Estimated by a model fitted to DFT

Calculations on the (Nb_Hf + Te_O) complex in monoclinic HfO2 with estimated DFT-HSE06 yield a binding energy E_b (Nb_Hf′ + Te_O′′ -> (Nb_Hf-Te_O)′′′, positive = bound) of 0.79 eV.

Calculations on Ti on Ge's site next to Ti on Ge's site in diamond-cubic Ge (space group Fd-3m) with ML-predicted DFT-HSE06 yield a binding energy E_b (Ti_Ge× + Ti_Ge× -> (Ti_Ge-Ti_Ge)×, positive = bound) of 0.05 eV.

With ML-estimated DFT-HSE06, we obtain for the (La_Ga + Fe_i) complex in zincblende GaAs a binding energy E_b (La_Ga× + Fe_i• -> (La_Ga-Fe_i)•, positive = bound) of 0.17 eV.

Calculations on the (P_C + Se_C) complex in 4H-SiC (space group #186) with ML-DFT-HSE06 yield a binding energy E_b (neutral pair from neutral constituents, positive = bound) of -0.07 eV.

With ML-DFT-HSE06, we obtain for the (N_O + Ni_i) complex in rutile SnO2 (space group #136) a binding energy E_b (N_O× + Ni_i• -> (N_O-Ni_i)•, positive = bound) of 1.15 eV.

With ML-predicted DFT-HSE06, we obtain for the (F_O + In_Si) complex in HfSiO4 (space group #141) a binding energy E_b (F_O• + In_Si× -> (F_O-In_Si)•, positive = bound) of 0.84 eV.

With surrogate DFT-HSE06, we obtain for In on Al's site next to In on Al's site in α-Al2O3 (space group R-3c) a binding energy E_b (In_Al× + In_Al• -> (In_Al-In_Al)•, positive = bound) of 0.12 eV.

With estimated DFT-HSE06, we obtain for the (Ga_Al + Nb_Al) complex in wurtzite AlN a binding energy E_b (Ga_Al× + Nb_Al′ -> (Ga_Al-Nb_Al)′, positive = bound) of 0.09 eV.

Calculations on the (Cu_i + F_i) complex in Si-I with ML-predicted DFT-HSE06 yield a binding energy E_b (Cu_i• + F_i′ -> (Cu_i-F_i)×, positive = bound) of 0.86 eV.

Calculations on the (Sc_In + Co_i) complex in bixbyite In2O3 (space group #206) with estimated DFT-HSE06 yield a binding energy E_b (neutral pair from neutral constituents, positive = bound) of 0.15 eV.

With estimated DFT-HSE06, we obtain for the (Cl_O + Zr_O) complex in monoclinic ZrO2 a binding energy E_b (Cl_O• + Zr_O•••• -> (Cl_O-Zr_O)•••••, positive = bound) of 0.04 eV.

With ML-DFT-HSE06, we obtain for the (In_Si + Sn_Si) complex in beta-Si3N4 a binding energy E_b (Fermi energy at the conduction band edge, positive = bound) of -0.81 eV.

Calculations on the (Be_Y + K_Y) complex in cubic Y2O3 (space group #206) with ML-DFT-HSE06 yield a binding energy E_b (Be_Y× + K_Y× -> (Be_Y-K_Y)×, positive = bound) of 1.67 eV.

Calculations on the (In_Ga + Vac_Ga) complex in α-GaN with ML-DFT-HSE06 yield a binding energy E_b (In_Ga× + Vac_Ga× -> (In_Ga-Vac_Ga)×, positive = bound) of 0.11 eV.

With estimated DFT-HSE06, we obtain for the (N_O + Sc_Cu) complex in Cu2O (space group #224) a binding energy E_b (Fermi energy at mid-gap, positive = bound) of 1.56 eV.

With ML-estimated DFT-HSE06, we obtain for Li on Ga's site next to Sr on Ga's site in β-Ga2O3 (space group C2/m) a binding energy E_b (Fermi energy at mid-gap, positive = bound) of 0.07 eV.

Calculations on B on Si's site next to F on N's site in Si2N2O (space group Cmc21) with ML-DFT-HSE06 yield a binding energy E_b (Fermi energy at mid-gap, positive = bound) of 2.92 eV.

With ML-DFT-HSE06, we obtain for the (Al_Zr + Cu_Hf) complex in HfZrO4 (space group #7) (chemically ordered alloy) a binding energy E_b (Al_Zr′ + Cu_Hf′ -> (Al_Zr-Cu_Hf)′′, positive = bound) of 0.55 eV.

Calculations on interstitial C next to interstitial Cu in 2H-WSe2 (space group P63/mmc) with ML-DFT-HSE06 yield a binding energy E_b (C_i• + Cu_i• -> (C_i-Cu_i)••, positive = bound) of -0.06 eV.

Calculations on the (P_As + Sn_Ga) complex in CuAu-I ordered InGaAs2 (space group #115) (chemically ordered alloy) with ML-DFT-HSE06 yield a binding energy E_b (P_As× + Sn_Ga• -> (P_As-Sn_Ga)•, positive = bound) of 0.03 eV.

With ML-predicted DFT-HSE06, we obtain for the (As_Se + Ge_Zn) complex in cubic ZnSe a binding energy E_b (As_Se′ + Ge_Zn•• -> (As_Se-Ge_Zn)•, positive = bound) of 1.39 eV.

With surrogate DFT-HSE06, we obtain for C on Al's site next to Mg on Al's site in rhombohedral LaAlO3 (space group R-3c) a binding energy E_b (C_Al′ + Mg_Al′ -> (C_Al-Mg_Al)′′, positive = bound) of 0.1 eV.

Calculations on C on Zn's site next to I on O's site in wurtzite ZnO (space group P63mc) with ML-estimated DFT-HSE06 yield a binding energy E_b (neutral pair from neutral constituents, positive = bound) of 1.35 eV.

With estimated DFT-HSE06, we obtain for the (N_C + Be_i) complex in cubic diamond (C) a binding energy E_b (N_C′ + Be_i× -> (N_C-Be_i)′, positive = bound) of 2.48 eV.

With ML-estimated DFT-HSE06, we obtain for the (Ba_La + P_La) complex in hexagonal La2O3 (space group #164) a binding energy E_b (Fermi energy at the conduction band edge, positive = bound) of -0.11 eV.

With ML-predicted DFT-HSE06, we obtain for Be on B's site next to Hf on B's site in h-BN (space group P63/mmc) a binding energy E_b (neutral pair from neutral constituents, positive = bound) of 4.61 eV.

Calculations on the (P_O + Vac_O) complex in rocksalt MgO with estimated DFT-HSE06 yield a binding energy E_b (Fermi energy at the valence band edge, positive = bound) of -2.24 eV.